Calculated results with some random noise added

approximate DFT-HSE06 predicts that the N–F complex (N$_{\mathrm{O}}$–F$_{\mathrm{O}}$) in cassiterite (tin dioxide) (remark: F_O–N_O(+6) can rearrange into a lower defect; F_O–N_O(+6) may not be converged; F_O–N_O(+5) may not be converged; the host may rearrange around F_O–N_O(+5); the host may rearrange around F_O–N_O(+6)) has a transition level above valence band (+6/+5) of 0.14 eV.
approximate DFT-HSE06 predicts that O on N's site next to Si on N's site in beta-Si3N4 in P63/m (remark: some electrons of O_N–Si_N(-4) may be the host's own; O_N–Si_N(-4) may not be converged) has a transition level above valence band (-2/-4) of 5.36 eV.
approximate DFT-HSE06 gives the Y–C complex (Y$_{\mathrm{Al}}$–C$_{\mathrm{O}}$) in α-alumina in R$\bar{3}$c, #167 (remark: the host may rearrange around C_O–Y_Al(+2)) a transition level above valence band (+3/+2) of 2.52 eV.
approximate DFT-HSE06 predicts that the O–Ge complex (O$_{\mathrm{i}}$–Ge$_{\mathrm{Si}}$) in α-quartz silica has a transition level above valence band (-1/-2) of 4.51 eV.
approximate DFT-HSE06 predicts that the vacancy–Ta complex (v$_{\mathrm{W}}$–Ta$_{\mathrm{W}}$) in 2H-tungsten diselenide has a transition level above valence band (-1/-2) of 0.7 eV.
approximate DFT-HSE06 gives the Sn–P complex (Sn$_{\mathrm{In}}$–P$_{\mathrm{In}}$) in zinc-blende indium phosphide a transition level above valence band (+3/+2) of 1.31 eV.
approximate DFT-HSE06 gives Mg on B's site next to a vacancy of B in BN in F-43m (remark: Mg_B–v_B can rearrange into a lower defect) a transition level above valence band (-2/-3) of 2.37 eV.
approximate DFT-HSE06 gives the Mg–C complex (Mg$_{\mathrm{Ga}}$–C$_{\mathrm{N}}$) in alpha-gallium nitride a transition level above valence band (+2/-1) of 0.44 eV.
approximate DFT-HSE06 predicts that the Ta–Ge complex (Ta$_{\mathrm{Zr}}$–Ge$_{\mathrm{Zr}}$) in monoclinic zirconia in P2$_{1}$/c, #14 (remark: some electrons of Ge_Zr–Ta_Zr(-2) may be the host's own) has a transition level above valence band (-1/-2) of 4.44 eV.
approximate DFT-HSE06 predicts that the Sn–Hf complex (Sn$_{\mathrm{Ga}}$–Hf$_{\mathrm{Ga}}$) in beta-gallium oxide in C2/m, #12 (remark: at or just beyond a band edge in HSE06) has a transition level above valence band (+2/0) of 4.26 eV.
approximate DFT-HSE06 predicts that substitutional Sc on the Si site (Sc$_{\mathrm{Si}}$) in 4H-silicon carbide in P6$_{3}$mc, #186 (remark: at or just beyond a band edge in HSE06) has a transition level above valence band (+1/0) of -0.14 eV.
approximate DFT-HSE06 predicts that the Zn–Be complex (Zn$_{\mathrm{Al}}$–Be$_{\mathrm{Al}}$) in wurtzite aluminum nitride in P6$_{3}$mc, #186 has a transition level above valence band (-1/-2) of 1.54 eV.
approximate DFT-HSE06 gives Al on Ge's site next to Ga on Ge's site in rutile GeO2 in P42/mnm (remark: the host may rearrange around Al_Ge–Ga_Ge(+1)) a transition level above valence band (+1/0) of -0.32 eV.
approximate DFT-HSE06 gives the O–H complex (O$_{\mathrm{i}}$–H$_{\mathrm{i}}$) in ferroelectric orthorhombic hafnium oxide a transition level above valence band (-1/-3) of 4.09 eV.
approximate DFT-HSE06 gives the Sn–Mo complex (Sn$_{\mathrm{In}}$–Mo$_{\mathrm{In}}$) in cubic indium oxide a transition level above valence band (+3/+2) of 2.43 eV.
approximate DFT-HSE06 predicts that the F–F complex (F$_{\mathrm{O}}$–F$_{\mathrm{O}}$) in zircon (ZrSiO$_{4}$) (remark: F_O–F_O(0) has rearranged away from the named sites; the host may rearrange around F_O–F_O(0); the host may rearrange around F_O–F_O(-1)) has a transition level above valence band (0/-1) of 6.51 eV.